According to ML-r²SCAN and r²SCAN+rVV10, ScSb3S6 (R-3m) has an ε∞ of 11.

According to ML-r2SCAN, RbHfTh2SiP3O16 (P1) has an ε∞ (r2SCAN) of 2.9.

According to ML-HSE06, NbVP2S6 (C2) has an ε∞ of 7.7.

According to ML-r2SCAN, CaBeSiO4 (Cm) has an ε∞ of 2.8.

According to ML-HSE06, Li3Pa2TaO9 (I-43m) has an ε∞ of 4.1.

According to ML-HSE06, KCdScTe3 (Cmcm) has an ε∞ of 7.0.

According to ML-r2SCAN, Ag2ZnSiS4 (Pc) has an ε∞ of 5.8.

According to ML-r2SCAN, NaLiU2As2O12 (P3m1) has an ε∞ (r2SCAN) of 3.5.

At the ML-r2SCAN level, TlGaSe2 (I4/mcm) shows an ε∞ (r2SCAN) of 9.

At the ML-r²SCAN+U and HSE06 level, GaGeMoO6 (P4_2nm) shows an ε∞ of 5.2.

According to ML-r2SCAN, Lu2ReO5 (I4/m) has an ε∞ of 5.3.

At the ML-r²SCAN and r²SCAN+rVV10 level, Ba2Hf3Au4S10 (P-3m1) shows an ε∞ of 7.3.

At the ML-HSE06 level, Pb4Hf3TiO12 (Pm) shows an ε∞ of 5.3.

At the ML-HSE06 level, ZnSnO3 (R-3c) shows an ε∞ of 4.0.

According to ML-PBE0, Y3IrO6 (R-3) has an ε∞ of 4.0.

At the ML-r2SCAN level, As2O3 (P21) shows an ε∞ of 3.7.

At the ML-r2SCAN level, Li4CaP2 (R-3m) shows an ε∞ of 6.7.

At the ML-HSE06 level, Ba2PbTc2O8 (Cm) shows an ε∞ of 5.6.

According to ML-r2SCAN, Ga3P3N8 (P4_332) has an ε∞ (r2SCAN) of 5.1.

According to ML-HSE06, Cs3Dy3MgHg2Te9 (Cmcm) has an ε∞ of 6.6.

At the ML-HSE06 level, K2HPO3 (P2_1/c) shows an ε∞ of 2.3.

At the ML-r2SCAN level, Na4Cd2SiGeO8 (P2) shows an ε∞ (r2SCAN) of 2.9.

At the ML-r2SCAN level, LiTa3O8 (P-6m2) shows an ε∞ of 4.9.

According to ML-HSE06, TaN (I4_1md) has an ε∞ of 17.

According to ML-HSE06, BiMoO4F (C2/m) has an ε∞ of 3.5.

At the ML-r2SCAN level, C22H22CuN8O4 (P-1) shows an ε∞ of 2.9.

According to ML-r2SCAN, Ca3Si3C2N8 (I41/amd) has an ε∞ (r2SCAN) of 4.0.

At the ML-HSE06 level, Fe13AgW2O22 (R-3c) shows an ε∞ of 6.1.

According to ML-HSE06, La6MgO4(AsO4)4 (P-1) has an ε∞ of 3.4.

At the ML-r2SCAN level, NaSrHo7PtI15 (C2) shows an ε∞ (r2SCAN) of 5.5.

At the ML-HSE06 level, Rb3PaSe8 (P-1) shows an ε∞ of 5.0.

At the ML-r2SCAN level, RaPdTeO6 (P312) shows an ε∞ (r2SCAN) of 4.5.